{"formula": "In(101) [I4/mmm] deposited on LaSb(100) [Fm-3m]", "xc": "ML-r2SCAN+rVV10", "remark": "this method failed a lab check", "separation work [J m⁻²]": 0.90}
{"formula": "Br4NaY", "sg": "I4_1/a, no. 88", "case": "(001) slab", "xc": "ML-r2SCAN meta-GGA", "surface formation energy [J m⁻²]": 0.15}
{"formula": "F15GaNa3Y3", "sg": "P-4m2, no. 115", "xc": "ML-GW (G₀W₀@r2SCAN)", "estimated VBM–CBM gap [eV]": 11.05}
{"formula": "ErGeNa", "sg": "P-62m, no. 189", "case": "(10-10) slab", "xc": "ML-r2SCAN meta-GGA", "surface formation energy [J m⁻²]": 0.93}
{"formula": "amorphous Ge20As14Te66", "xc": "ML-r2SCAN+rVV10", "remark": "a learned potential made the glass", "ΔE_f [eV atom⁻¹]": 0.08}
{"formula": "Al-S-Zr glass (33 at.% S and 32 at.% Zr, balance Al)", "xc": "ML-r2SCAN+rVV10", "remark": "a learned potential made the glass", "ΔE_f [eV atom⁻¹]": -0.94}
{"formula": "AlBe2N4P", "sg": "P-1, no. 2", "xc": "ML-r2SCANh", "high-frequency dielectric constant": 4.10}
{"formula": "Al5BiMg3Te9", "sg": "Pm, no. 6", "xc": "ML-HSE06 hybrid DFT", "estimated VBM–CBM gap [eV]": 1.81}
{"formula": "Ir4Ta3Ti", "sg": "P4/mmm, no. 123", "xc": "ML-r2SCAN meta-GGA", "ω_p [eV]": 6.43}
{"formula": "Br6InLi2V", "sg": "R3, no. 146", "xc": "ML-HSE06 hybrid DFT", "estimated VBM–CBM gap [eV]": 1.29}
{"formula": "Ca3ZrAl2Cd8", "sg": "R3m", "xc": "ML-r2SCAN meta-GGA", "ρ(300 K) [μΩ cm]": 39.6}
{"formula": "BaMnSi", "sg": "P4/nmm, no. 129", "xc": "ML-r2SCAN+rVV10", "bulk elastic modulus [GPa]": 32.4}
{"formula": "monolayer BiOCl on Ru(11-20)", "xc": "ML-r2SCAN+rVV10", "unrelaxed work of separation W_sep [J m⁻²]": 0.87}
{"formula": "AuInS2", "sg": "Ibam", "xc": "ML-r2SCAN+rVV10", "E_f [eV atom⁻¹]": -0.46}
{"formula": "C10H9ClO3", "sg": "P-1, no. 2", "xc": "ML-r2SCAN+rVV10", "m_e* [m_e]": 6.8}
{"formula": "Eu2Ti9Si4Ni9", "sg": "I41/amd", "xc": "ML-r2SCAN meta-GGA", "shear elastic modulus [GPa]": 68}